Estimates, from a fitted model

# ML-estimated bulk modulus [gigapascals]; ML-estimated mean atomic volume [Å³]; ML-estimated Debye temperature [kelvin]; ML-estimated room-temperature thermal conductivity [W m⁻¹ K⁻¹]; ML-estimated formation enthalpy per atom [eV atom⁻¹]
CePtTl4.92Al0.08: 63 25 148 19 -0.35
BaPdF4: 51 17.6 219 1.9 -2.86
SmBiO3: 84 15.7 280 1.3 -2.49
SrCu3Rh4O12: 210 10.3 474 3.9 -1.14
HfOs4P12: 202 15.0 489 6.4 -0.61
PO2F: 15.2 14.1 273 3.3 -2.41
hexagonal Ca5P3O12.3Cl0.73H0.27 (No. 176): 89 12.9 527 2.0 -3.21
LaB2: 127 14.0 533 30 -0.55
F2: 4.01 15.2 157 2.3 -0.22
Ag3BiPt3O6: 121 14.1 213 2.0 -0.56
Nd2PtC2: 121 18.4 281 9 -0.65
Rb4P2IrO7: 38.1 18.1 252 1.2 -2.26
cubic Cd0.97Zn0.03Te (No. 216): 41.5 33 161 3.5 -0.50
V5As4: 111 15.3 397 4.9 -0.55
Ta2CoTe4.7Se0.3: 41.5 25 168 1.6 -0.41
Ce5AgPb3: 46.8 31 146 0.9 -0.66
Mo3Sb5.04Te1.96: 107 23 286 4.3 -0.19
Hf0.9Zr0.1N2O5: 30.3 14.0 270 2.2 -1.36
Mg3La4Co2: 40.0 26 199 1.5 -0.17
RbAlP2O7: 60 13.3 496 2.1 -2.80
Sr(NbAs3)4: 110 19.4 354 2.7 -0.56
Sr2CdSb2: 37.4 33 211 1.0 -0.90
tetragonal AsErF0.03FeO0.97 (No. 129): 102 15.5 301 3.2 -1.94
Fe2.85Ni0.15C: 182 9.8 446 10 0.04
BaMnH8.95F0.05: 27.0 10.0 347 2.2 -0.20
BHNCl: 14.6 13.9 292 4.3 -0.91
Li2TiCl3: 35.0 17.2 349 1.8 -1.80
K4Pr2MnS6: 35.6 27 242 1.2 -1.79
Lu6TeO12: 173 12.8 413 2.8 -3.41
Mg2LaDyP2O10: 118 12.0 513 2.6 -3.35
hexagonal ErSb2 (No. 191): 62 26 218 11 -0.78
LuNi0.9Co0.1Sb: 106 20 312 3.0 -0.89